ML-r2SCAN meta-GGA predicts that K3Rb3IClO2 (Pm-3m, No. 221) has an estimated energy band gap of 1.33 eV.
ML-r²SCAN+rVV10 predicts that Tl2NaVCl6 (I4/m, No. 87) has an estimated energy band gap of 0.88 eV.
ML-r²SCAN+rVV10 gives HfTi4Te8 (C2, No. 5) an estimated energy band gap of 0.00 eV.
ML-r2SCAN meta-GGA predicts that La2ZrGe6 (C2/m) has an estimated energy band gap of 0.00 eV.
ML-r²SCAN+U predicts that La4V2O11 (P-1, No. 2) has an estimated energy band gap of 3.17 eV.
ML-r²SCAN+U predicts that Hf7ZrGe4O24 (I-4c2, No. 120) has an estimated energy band gap of 5.20 eV.
ML-r2SCAN meta-GGA gives Y3Ge2Ga9 (Immm) an estimated energy band gap of 0.00 eV.
ML-r2SCAN meta-GGA gives Fe2Pd3Cd2 (I4/mmm, No. 139) an estimated energy band gap of 0.00 eV.